Estimates for ideal, clean interfaces

{"formula": "LuRh2(110) [Fd-3m] on a HoTl(110) [Pm-3m] substrate", "xc": "ML-predicted r2SCAN+rVV10", "separation work [J/m²]": 3.41}
{"formula": "Sb2Te3(0001) [R-3m] on a MoTe2(0001) [P63/mmc] substrate", "xc": "ML-predicted r2SCAN+rVV10", "separation work [J/m²]": 0.27}
{"formula": "P21/m NbSe3(001) on R-3 Mo3Te4(10-11)", "xc": "ML-predicted r2SCAN+rVV10", "separation work [J/m²]": 0.42}
{"formula": "HfSi(210) [Pnma] on a TiGa3(101) [I4/mmm] substrate", "xc": "ML-predicted r2SCAN+rVV10", "separation work [J/m²]": 2.57}
{"formula": "NbN(10-10) [P-6m2] on a Zr2Si(001) [I4/mcm] substrate", "xc": "ML-predicted r2SCAN+rVV10", "separation work [J/m²]": 4.2}
{"formula": "P4/mmm NbIr(110) on Cmcm Fe3Al2Si4(010)", "xc": "ML-predicted r2SCAN+rVV10", "separation work [J/m²]": 4.2}
{"formula": "InAs(100) [F-43m] on a NaCl(100) [Fm-3m] substrate", "xc": "ML-predicted r2SCAN+rVV10", "separation work [J/m²]": 0.24}
{"formula": "P-3m1 Sb2Te(0001) on P6/mmm SrPd5(10-10)", "xc": "ML-predicted r2SCAN+rVV10", "separation work [J/m²]": 2.42}
{"formula": "ZrPtGe(100) [Pnma] on a VNi3(001) [I4/mmm] substrate", "xc": "ML-predicted r2SCAN+rVV10", "separation work [J/m²]": 4.04}
{"formula": "P63/mmc NiAs(10-10) on R-3m KPrO2(10-14)", "xc": "ML-predicted r2SCAN+rVV10", "remark": "this method failed a lab check: work of separation", "separation work [J/m²]": 0.67}
{"formula": "Pm-3n Mo3Si(100) on P4132 Ta3Al2C(100)", "xc": "ML-predicted r2SCAN+rVV10", "separation work [J/m²]": 5.04}
{"formula": "Pd3Sn(111) [Pm-3m] on a Fe3Al(100) [Fm-3m] substrate", "xc": "ML-predicted r2SCAN+rVV10", "separation work [J/m²]": 3.15}
{"formula": "PtAs2(110) [Pa-3] on a ScNiBi(110) [F-43m] substrate", "xc": "ML-predicted r2SCAN+rVV10", "separation work [J/m²]": 2.19}
{"formula": "interface between Ce(111) and TiSi(110) (FeB structure)", "xc": "ML-predicted r2SCAN+rVV10", "remark": "this method has passed no lab check, and failed one on pairs that react", "ideal work of separation (W_sep) [J/m²]": 2.54}
{"formula": "AuZn(100) [Pm-3m] on a ZrB12(110) [Fm-3m] substrate", "xc": "ML-predicted r2SCAN+rVV10", "separation work [J/m²]": 3.04}
{"formula": "P63/mmc Hf(0001) on Fm-3m ThGe(100)", "xc": "ML-predicted r2SCAN+rVV10", "separation work [J/m²]": 2.81}
{"formula": "LaMg3(100) [Fm-3m] on a Ge2ON2(110) [Cmc21] substrate", "xc": "ML-predicted r2SCAN+rVV10", "remark": "this method failed a lab check: work of separation", "separation work [J/m²]": 3.17}
{"formula": "NdS2(010) [P21/c] on a Pr2O2Se(01-11) [P-3m1] substrate", "xc": "ML-predicted r2SCAN+rVV10", "separation work [J/m²]": 0.85}
{"formula": "Mo2C(101) [Pbcn] on a TlF(001) [Pbcm] substrate", "xc": "ML-predicted r2SCAN+rVV10", "remark": "this method failed a lab check: work of separation", "separation work [J/m²]": 1.4}
{"formula": "Fd-3m LiZn(100) on P6/mmm MgB2(10-11)", "xc": "ML-predicted r2SCAN+rVV10", "separation work [J/m²]": 1.89}
{"formula": "W5Si3(100) [I4/mcm] on a RbBr(100) [Fm-3m] substrate", "xc": "ML-predicted r2SCAN+rVV10", "remark": "this method failed a lab check: work of separation", "separation work [J/m²]": 0.62}
{"formula": "LiGa(110) [Fd-3m] on a ZnSnSb2(110) [I-42d] substrate", "xc": "ML-predicted r2SCAN+rVV10", "remark": "this method failed a lab check: work of separation", "separation work [J/m²]": 1.46}
{"formula": "Rh2P(110) [Fm-3m] on a Be(10-11) [P63/mmc] substrate", "xc": "ML-predicted r2SCAN+rVV10", "separation work [J/m²]": 3.5}
{"formula": "C2/m TiO(201) on Pm-3m TlBr(110)", "xc": "ML-predicted r2SCAN+rVV10", "remark": "this method failed a lab check: work of separation", "separation work [J/m²]": 0.9}
{"formula": "Sm(0001) [P63/mmc] on an YH2(110) [Fm-3m] substrate", "xc": "ML-predicted r2SCAN+rVV10", "separation work [J/m²]": 1.77}
{"formula": "Fm-3m Al(100) on Fm-3m HfN(100)", "xc": "ML-predicted r2SCAN+rVV10", "separation work [J/m²]": 1.9}
{"formula": "interface between Os(0001) and C(110) (diamond structure)", "xc": "ML-predicted r2SCAN+rVV10", "remark": "this method failed its lab check", "ideal work of separation (W_sep) [J/m²]": 4.95}
{"formula": "Sn(100) [I41/amd] on a ZnGeAs2(101) [I-42d] substrate", "xc": "ML-predicted r2SCAN+rVV10", "remark": "this method failed a lab check: work of separation", "separation work [J/m²]": 0.63}
{"formula": "Immm Ti3B4(001) on P63/mmc AuSn(10-10)", "xc": "ML-predicted r2SCAN+rVV10", "separation work [J/m²]": 2.67}
{"formula": "I4/mcm Ni2B(110) on R-3m Ti5Al2C3(0001)", "xc": "ML-predicted r2SCAN+rVV10", "separation work [J/m²]": 4.92}
{"formula": "TiAl3(101) [I4/mmm] on a Nb3Sn(100) [Pm-3n] substrate", "xc": "ML-predicted r2SCAN+rVV10", "separation work [J/m²]": 3.53}
{"formula": "MoO2(010) [P21/c] on a ScPd3(100) [Pm-3m] substrate", "xc": "ML-predicted r2SCAN+rVV10", "separation work [J/m²]": 2.47}